Estimates for ideal, clean interfaces

Q: What does estimated r2SCAN+rVV10 give for the hexagonal Pt2Si3(0001)/tetragonal CuAu(001) interface?
A: The work of separation is 3.2 J/m2.

Task: estimate the estimated r2SCAN+rVV10 result for a Cd(0001)/rhombohedral perovskite-type LaAlO3(11−20) stack (remark: this method failed a lab check: a work of adhesion's change between two substrates).
Answer: work of separation 0.6 J/m2